formula & symmetry & case & method & remark & result \\
\hline
CaLaB12 & Pm-3m & - & ML-r²SCAN & - & predicted energy gap 0.00 eV \\
amorphous Si71Fe29 oxynitride with 50% N & - & - & ML-r2SCAN with HSE06's shift & a learned potential made the glass; this method failed a lab check & predicted band gap energy by the Tauc method 3.86 eV \\
In₃SbRh₆Se₄ & P2/m & neutral selenium vacancy, Se-rich regime & ML-r²SCAN & - & E_form 2.57 eV \\
Cs₂Th(SeH)₂Se₂ & P1̄ & - & ML-r2SCAN+rVV10 & - & effective mass of holes 1.71 m₀ \\
Y₄Lu₂Hf₃Se₅S₁₀ & P1̄ & - & ML-r2SCAN, quasi-harmonic to first order & - & average linear CTE at room temperature (r2SCAN) 9.0 ×10⁻⁶ K⁻¹ \\
La₂AgAl₇ & P4̄m2 & - & ML-r²SCAN & - & shear modulus μ 40.7 GPa \\
TlF(001) on Bi₂O₂Te(112) & - & - & ML-r2SCAN+rVV10 with HSE06 band edges & - & valence band lineup (TlF measured from Bi₂O₂Te) -2.00 eV \\
LaCuGe & P6₃/mmc & - & ML-r²SCAN & - & predicted energy gap 0.00 eV \\
antimony trisulfide & C2/m & - & ML-r2SCAN and r2SCAN+rVV10 & - & static dielectric constant 47.9 \\
amorphous La0.5Si0.5O0.7N0.7 on 4H-SiC & - & - & ML-r2SCAN with hybrid band edges & a learned potential made the glass; this method failed a lab check & conduction band offset (La₀.₅Si₀.₅O₀.₇N₀.₇ minus 4H-SiC) 0.85 eV \\
I41/a SrZnF4(001) on Ccce AuSn4(001) & - & - & ML-r2SCAN+rVV10 & this method failed a lab check & interface separation energy 0.43 J m-2 \\
a-SiAlLaOxNy (Si:Al:La = 65:26:9, O:N = 82:18) & - & - & ML-r²SCAN & a learned potential made the glass & predicted E_gap (incl. tail states) 3.54 eV \\